Approximate values from a learned model

Crystal  Method  Electron barrier [eV]
Ir(111) on top of KTaO3(110)  ML-r2SCAN+rVV10 with HSE06 band edges  0.14
Zn(0001) on top of SrO(110)  ML-r2SCAN+rVV10 with HSE06 band edges  1.46
Al(001) on top of ZnO(10−10)  ML-r2SCAN+rVV10 with HSE06 band edges  -0.40
Cu3Au(111) on top of BaF2(111)  ML-r2SCAN+rVV10 with HSE06 band edges  3.69
Rh(001) on top of diamond-type C(111)  ML-r2SCAN+rVV10 with HSE06 band edges  4.04
Pt(001) on top of BaO-terminated BaTiO3(001)  ML-r2SCAN+rVV10 with HSE06 band edges  1.92
Pb(111) on LiF(001) (rock salt structure)  ML-r2SCAN+rVV10 with HSE06 band edges  6.00
In(101) on top of SnO2(101)  ML-r2SCAN+rVV10 with HSE06 band edges  -0.29